Estimates, from a fitted model

Columns: ML-estimated bandgap [eV]; ML-estimated thermal conductivity κ [W/(m K)]; ML-estimated polycrystalline Young's modulus [GPa]; ML-estimated shear modulus [GPa]
Lu2Pb2O7 | 2.71 1.47 192 75
Cd0.02Zn0.98Se | 2.63 9.5 74 28.0
Na2.8Gd0.87Ta0.13Cl6 | 4.99 0.98 27.9 10.9
monoclinic In0.1Ga1.9O3 (C2/m, monoclinic) | 4.72 10.3 212 78
SrLaCd3Fe2As5 | 0.49 1.24 85 32.8
Ga0.68In0.32As0.26P0.74 | 1.93 8.2 109 43.3
LaFe2P3O12 | 2.79 3.74 130 51
La8Bi2MoS17 | 1.48 0.77 75 28.8